At the ML-r2SCAN level, amorphous Si70B22Hf8 oxynitride with 20% N (remark: a learned potential made the glass) shows a static dielectric constant of 5.11.
At the ML-r²SCAN+rVV10 level, SrSc3W4 intermetallic in P-1, No. 2 shows a formation energy from the elements of 0.13 eV/atom.
According to ML-HSE06, LaRh(PO4)2 in P-3m1, No. 164 has a high-frequency relative permittivity of 3.40.
According to ML-r2SCAN, a dilute Al solute in Sn in I41/amd has a solution energy relative to the elemental solute of 0.38 eV.
At the ML-r²SCAN+rVV10 level, the Bi(01-12)/arsenene monolayer junction shows a work per unit area to rigidly separate the interface of 0.34 J m-2.
According to an ML model of a dielectric-dependent hybrid + spin-orbit coupling, a K0.5Na0.5TaO3/Y0.5Bi0.5ScO3 heterostructure, strained to SrTiO3 (001) (remark: this method failed a lab check) has a conduction band offset (Y0.5Bi0.5ScO3 relative to K0.5Na0.5TaO3) of 1.35 eV.
At the ML-r²SCAN+rVV10 with HSE06 band edges level, the C49 ZrSi2(001)/orthorhombic Al4CO4(010) interface (remark: this method failed a lab check) shows an n-SBH of 1.51 eV.
According to ML-r2SCAN, a NbC contact on Si(110) has an interfacial energy σ of 0.70 J m-2.
At the ML-r2SCAN level, a BaSi contact on AlP(001) shows an interfacial energy σ of 0.00 J m-2.
According to ML-r²SCAN+rVV10, amorphous Hf21Sc6.9Ti6.6O65.5 (remark: a learned potential made the glass) has a density ρ of 7.52 g cm⁻³.
According to ML-HSE06, Li2GeO3 in C2/c has an estimated bandgap of 6.11 eV.
At the ML-r²SCAN+rVV10 with HSE06 band edges level, the cubic TiIr3(110)/chalcopyrite MgGeP2(110) interface (remark: this method failed a lab check) shows an n-SBH of 0.98 eV.
According to ML-r2SCAN, the (210) face of Mg3Ge (magnesium germanide) in Pm-3n, No. 223 has a workfunction of 3.70 eV.
According to ML-HSE06 + spin-orbit coupling, In0.5Al0.1875Ga0.3125As/Zn0.1875Mg0.8125Se0.75Te0.25 on InP(001) (remark: this method failed a lab check) has a conduction band offset (Zn0.1875Mg0.8125Se0.75Te0.25 relative to In0.5Al0.1875Ga0.3125As) of 0.77 eV.
At the ML-r2SCAN level, Sr3Zn3Si2 (strontium zinc silicide) in Cmcm, No. 63 shows an unscreened plasma frequency of 2.30 eV.
According to ML-r²SCAN+rVV10, the Au(110)/PdSe2 monolayer junction has a work per unit area to rigidly separate the interface of 1.00 J m-2.